tetragonal Ca2 Cu1 F6 (P42/mnm)
functional: ML-HSE06 hybrid DFT
electronic dielectric constant: 2.05